Machine-learning estimates for materials that may not exist (not calculations).

Formula	Space group	Functional	Highest longitudinal piezoelectric coefficient g [mV m/N]
BiZn<sub>2</sub>AgS<sub>4</sub>	I-42m, No. 121	ML-r²SCAN	75
PdBe<sub>2</sub>La<sub>2</sub>O<sub>7</sub>	P-42<sub>1</sub>m, No. 113	ML-r²SCAN	12
Li3PO4	P-43n	ML-r²SCAN	54
Mo<sub>2</sub>MgO<sub>7</sub>	P2<sub>1</sub>, No. 4	ML-r²SCAN	236